Neural-network predictions for known or invented materials (not calculations)

[ML-DFT-r2SCAN] Na4Li2Ga2HgAs8 [P-1]: G-modulus = 20.1 GPa
[ML-DFT-HSE06] AgAl3As2Te2 [P-4m2], Sn substituting for Ag (remark: further charges may be stable): charge-state transition level (+/0) referenced to the VBM = 1.23 eV
[ML-DFT-HSE06] MgZnGe2As4 [I-4], vanadium substituting for Ge (remark: further charges may be stable): acceptor ionization energy (0/−) = 0.29 eV
[ML-DFT-HSE06] GaAl2As3 [Cc], Si substituting for Ga (remark: further charges may be stable): charge-state transition level (+/0) referenced to the VBM = 2.02 eV